Neural-network predictions for materials that may not exist.

Im-3m Fe(111) on Pnnm RuP2(101) by ML-r2SCAN+rVV10 (remark: this method failed a lab check) => work of separation 3.82 J/m²